ordered Al0.5Ga0.5Ir3 (P213, #198) was studied in ML-r²SCAN, quasi-harmonic to first order, where its r²SCAN orientation-averaged coefficient of linear thermal expansion at 300 K equals 8 ppm/K.
K3NaN12 (P1) was studied in ML-r²SCAN, quasi-harmonic to first order, where its r²SCAN orientation-averaged coefficient of linear thermal expansion at 300 K equals 39 ppm/K.
Within ML-r²SCAN+rVV10, quasi-harmonic to first order, Al3AuY3Ge2 (P-62m, #189) is found to have a r²SCAN orientation-averaged coefficient of linear thermal expansion at 300 K of 13 ppm/K.
AlCr6Si (Pm-3, #200) was studied in ML-r²SCAN, quasi-harmonic to first order, where its r²SCAN orientation-averaged coefficient of linear thermal expansion at 300 K equals 12 ppm/K.
Zn6Cu6Ti (Immm, #71) was studied in ML-r²SCAN, where its mean linear CTE at 300 K equals 16 ppm/K.
Within ML-r²SCAN, quasi-harmonic to first order, Hf2Y3CsO9 (R-3m, #166) is found to have a r²SCAN orientation-averaged coefficient of linear thermal expansion at 300 K of 7 ppm/K.
Within ML-r²SCAN, quasi-harmonic to first order, TaRh6Ga5 (P42/nmc) is found to have a r²SCAN orientation-averaged coefficient of linear thermal expansion at 300 K of 10 ppm/K.
Zn10MnTi6Ge3 (Cm, #8) was studied in ML-r²SCAN, where its mean linear CTE at 300 K equals 14 ppm/K.
InAgK2F6 (P1, #1) was studied in ML-r²SCAN, quasi-harmonic to first order, where its r²SCAN orientation-averaged coefficient of linear thermal expansion at 300 K equals 21 ppm/K.
Within ML-r²SCAN, Ba3CaMg3GeMoN8 (P-1) is found to have a mean linear CTE at 300 K of 10 ppm/K.
Within ML-r²SCAN, Y3La3Li4SiC (F-43m, #216) is found to have a mean linear CTE at 300 K of 15 ppm/K.
SnV7 (Pm-3, #200) was studied in ML-r²SCAN, quasi-harmonic to first order, where its r²SCAN orientation-averaged coefficient of linear thermal expansion at 300 K equals 8 ppm/K.
Within ML-r²SCAN, Pt9RhV2 (P4/mmm, #123) is found to have a mean linear CTE at 300 K of 9 ppm/K.
Within ML-r²SCAN, Ni21V2B6 (Fm-3m, #225) is found to have a mean linear CTE at 300 K of 10 ppm/K.
Within ML-r²SCAN, quasi-harmonic to first order, ordered Hg0.25Zn0.75O (Cm, #8) is found to have a r²SCAN orientation-averaged coefficient of linear thermal expansion at 300 K of 4 ppm/K.
Ga2Si2Se4S3 (Cm, #8) was studied in ML-r²SCAN, quasi-harmonic to first order, where its r²SCAN orientation-averaged coefficient of linear thermal expansion at 300 K equals 11 ppm/K.